- monoclinic Ag2SO3 (space group P21/c, monoclinic), Sr_Ag: ML-DD-RSH-CAM (remark: further charges may be stable) trap level Et − Ev (−/0) 3.7 eV
- BaCaGdCuSeS11 (space group P-1), Hf on Gd's site: ML-r2SCAN+rVV10 with HSE06 band edges (remark: further charges may be stable) trap level Et − Ev (−/0) 1.8 eV
- KCdSb (space group P4/nmm), Pt on Cd's site: ML-hybrid DFT (HSE06) (remark: further charges may be stable) trap level Et − Ev (−/0) 0.3 eV
- monoclinic C9H5O3 (space group P21/c, monoclinic), V_O: ML-r2SCAN+rVV10 with HSE06 band edges (remark: further charges may be stable) trap level Et − Ev (−/0) 2.5 eV
- trigonal Si3N4 (space group P31c, trigonal), P_Si: ML-r2SCAN with HSE06 band edges (remark: further charges may be stable) trap level Et − Ev (−/0) 4.4 eV
- orthorhombic VThTlSe3 (space group Cmcm, orthorhombic), Tl_V: ML-r2SCAN with HSE06 band edges (remark: further charges may be stable) trap level Et − Ev (−/0) 0.7 eV
- monoclinic LiBTeO5 (space group Cc, monoclinic), V_Te: ML-hybrid DFT (HSE06) (remark: further charges may be stable) trap level Et − Ev (−/0) 2.2 eV
- trigonal Fr2SnN6H12 (space group P-3, trigonal), Be_H: ML-r2SCAN with HSE06 band edges (remark: further charges may be stable) trap level Et − Ev (−/0) 2.9 eV
- rhombohedral CrHfBaBF12 (space group R3, rhombohedral), Te_F: ML-r2SCAN with HSE06 band edges (remark: further charges may be stable) trap level Et − Ev (−/0) 4.0 eV
- rhombohedral CdHgTeSe (space group R3m, rhombohedral), Li_Cd: ML-hybrid DFT (HSE06) (remark: further charges may be stable) trap level Et − Ev (−/0) 0.0 eV
- Sr3AlF9 (space group Pnma), F vacancy: ML-hybrid DFT (HSE06) (remark: further charges may be stable) trap level Et − Ev (−/0) 8.3 eV
- rhombohedral BaSe (space group R3m, rhombohedral), P_Se: ML-DD-RSH-CAM (remark: further charges may be stable) trap level Et − Ev (−/0) 1.8 eV
- YPSe3S (space group P-1), In on Se's site: ML-hybrid DFT (HSE06) (remark: further charges may be stable) trap level Et − Ev (−/0) 1.7 eV
- hexagonal CuLa3GeS7 (space group P63, hexagonal), P_S: ML-r2SCAN+rVV10 with HSE06 band edges (remark: further charges may be stable) trap level Et − Ev (−/0) 0.9 eV
- hexagonal MoW3Ta3LaS14 (space group P-6, hexagonal), N_La: ML-r2SCAN+rVV10 with HSE06 band edges (remark: further charges may be stable) trap level Et − Ev (−/0) 0.7 eV
- monoclinic BaAs2O6 (space group C2/c, monoclinic), H_O: ML-r2SCAN with HSE06 band edges (remark: further charges may be stable) trap level Et − Ev (−/0) 3.1 eV
- monoclinic Zn7LuF17 (space group P2/c, monoclinic), H_i: ML-hybrid DFT (HSE06) (remark: further charges may be stable) trap level Et − Ev (−/0) 5.5 eV
- monoclinic AlPO4 (space group P21, monoclinic), N_O: ML-r2SCAN with HSE06 band edges (remark: further charges may be stable) trap level Et − Ev (−/0) 3.7 eV
- Sc3AgSiS7 (space group P63), Si on S's site: ML-r2SCAN with HSE06 band edges (remark: further charges may be stable) trap level Et − Ev (−/0) 1.7 eV
- monoclinic Ga2BaGe2O8 (space group P21/c, monoclinic), Mg_Ga: ML-r2SCAN with HSE06 band edges (remark: further charges may be stable) trap level Et − Ev (−/0) 2.0 eV
- monoclinic Zn2As2O7 (space group C2/c, monoclinic), Li_Zn: ML-hybrid DFT (HSE06) (remark: further charges may be stable) trap level Et − Ev (−/0) 0.7 eV
- tetragonal MgBe3Te4 (space group I-42m, tetragonal), Te_Be: ML-r2SCAN+rVV10 with HSE06 band edges (remark: further charges may be stable) trap level Et − Ev (−/0) 1.7 eV
- trigonal BiBaSbO6 (space group P-31c, trigonal), Sn_Bi: ML-hybrid DFT (HSE06) (remark: further charges may be stable) trap level Et − Ev (−/0) 1.3 eV
- tetragonal SnZnCuAgTe4 (space group I-4, tetragonal), Al_Sn: ML-r2SCAN+rVV10 with HSE06 band edges (remark: further charges may be stable) trap level Et − Ev (−/0) 0.0 eV